Values estimated by a neural network for possibly hypothetical materials (not simulated directly).

[an ML model of the study of adsorption in HSE06 (starting from r2SCAN's structures)] Ni2AlSi2 (space group P-3m1), (01-11) surface: CO adsorption energy (HSE06) = -0.93 eV
[ML-DFT-r2SCAN] rhombohedral LaCr₂GaFe₂O₁₁ (space group R3̄c), (101̄4) surface: H₂O adsorption energy (r2SCAN) = -0.97 eV
[an ML model of the study of adsorption in HSE06 (starting from r2SCAN's structures)] tetragonal ThTi₄Co₈ (space group I4/mmm), (100) surface: OH adsorption energy (HSE06) = -2.00 eV
[ML-RPBE] tetragonal Th₃Ni₇Sb₂ (space group P4̄m2), (112) surface: chlorine adsorption energy calculated with the RPBE functional = -2.09 eV
[an ML model of the study of adsorption in HSE06 (starting from r2SCAN's structures)] orthorhombic Y₃Pt₃Zn (space group Cmcm), (001) surface: S adsorption energy (HSE06) = -2.68 eV
[an ML model of the study of adsorption in HSE06 (starting from r2SCAN's structures)] cubic lanthanum tristannide (LaSn₃) (space group Pm3̄m), (111) surface: H adsorption energy (HSE06) = 0.42 eV
[ML-RPBE] Li2AlSn (space group F-43m), (111) surface: ΔE_ads(CO) at the RPBE level = -0.40 eV
[an ML model of the study of adsorption in HSE06 (starting from r2SCAN's structures)] orthorhombic NbTcB₂ (space group Amm2), (100) surface: O adsorption energy (HSE06) = -1.46 eV
[an ML model of the study of adsorption in HSE06+D4 (starting from r2SCAN's structures)] tetragonal Ti₆PtAl (space group P4/mbm), (110) surface: E_ads(H) from HSE06+D4 = -1.28 eV
[ML-RPBE] monoclinic CrRh₃Ir₂ (space group P2₁/m), (001) surface: ΔE_ads(CH₃) at the RPBE level = 0.73 eV
[ML-RPBE] hexagonal LaHgSn (space group P6₃mc), (101̄2) surface: hydrogen adsorption energy calculated with the RPBE functional = -0.31 eV
[an ML model of the study of adsorption in HSE06 (starting from r2SCAN's structures)] cubic Cr₂MnGa (space group Fm3̄m), (110) surface: CO adsorption energy (HSE06) = -1.89 eV
[ML-RPBE] rhombohedral Sc₈P₃Se₄S (space group R3̄m), (011̄8) surface: nitrogen adsorption energy calculated with the RPBE functional = 0.22 eV
[ML-RPBE] tetragonal Rh₂Be₂W (space group I4/mmm), (110) surface: hydrogen adsorption energy calculated with the RPBE functional = -0.61 eV
[an ML model of the study of adsorption in HSE06+D4 (starting from r2SCAN's structures)] cubic HfCoPt₆ (space group Fm3̄m), (221) surface: HSE06-D4 adsorption energy of NH₃ = -1.46 eV
[ML-RPBE] VW2ZrB4 (space group Pmm2), (001) surface: nitrogen adsorption energy calculated with the RPBE functional = -1.78 eV